{"compound": "RaSr2Te2S", "space_group": "Cmc21", "system": "Sr monovacancy, under the most favorable growth conditions for the defect", "method": "ML-r²SCAN+rVV10 with HSE06 band edges", "remark": "further charges may be stable", "formation energy with Fermi level in mid gap [eV]": 1.51}
{"compound": "amorphous As38Ge13S8Se41", "method": "ML-r²SCAN+rVV10", "remark": "a learned potential made the glass", "formation energy [eV/atom]": -0.07}